Li3SrBa2Ge6O18 (P21/c)
functional: ML-r2SCAN+U
shear modulus: 29.2 GPa

Sb (R-3m), dilute In solute
functional: ML-r2SCAN+rVV10
E_sol relative to the pure solute element: 0.12 eV

VNaF6 (Fm-3m), (111)-oriented surface, from the bulk band edges
functional: ML-DFT (r2SCAN)
valence band maximum below the vacuum level: 10.28 eV

amorphous phosphorus zirconium aluminum oxide (P0.7Zr0.21Al0.09O2.305)
functional: ML-DFT (r2SCAN)
remark: a learned potential made the glass
low-frequency dielectric constant: 6.65

Cd2CuO3 (P21/c), (12-1)-oriented surface
functional: ML-DFT (r2SCAN)
DFT-r2SCAN H2O adsorption energy: -0.74 eV

URbH2Br8 (P-1)
functional: ML-r2SCAN+rVV10
estimated band gap: 1.53 eV

NaLi2PS4 (I-42m)
functional: ML-DFT (r2SCAN)
valence-band hole effective mass: 1.44 m_0

junction between InAsSb (Sb fraction 0.6875) and Cd0.125Mg0.875S0.3125Se0.6875, pseudomorphic on InP(001)
functional: ML-HSE06 + spin-orbit coupling
remark: this method failed a lab check
valence-band offset (first layer minus the second layer): 2.54 eV

ZnNi6Mn (P42/mmc)
functional: ML-DFT (r2SCAN)
ωp: 5.24 eV

ordered WSe1.5S0.5 (P3m1), neutral vacancy on the sulfur sublattice, S-rich
functional: ML-r2SCAN+rVV10
defect formation enthalpy ΔHf: 3.67 eV

Sb2S3O12 (P21/c), cobalt-for-antimony substitution
functional: ML-hybrid DFT (HSE06)
remark: further charges may be stable
charge-state transition level (+1/0) referenced to the VBM: 0.58 eV

Pb2Sb2Te3 (R-3m), (01-15)-oriented surface
functional: ML-r2SCAN+rVV10
surface energy: 0.35 J m-2